These calculated values have been blurred a little, so none is exact

When Ba in place of one Hf atom next to Ba at a Hf site in monoclinic HfO2 is calculated with approximate HSE06 (remark: the host may rearrange around Ba_Hf(0)), the binding energy, neutral complex from neutral partners is 2.11 eV.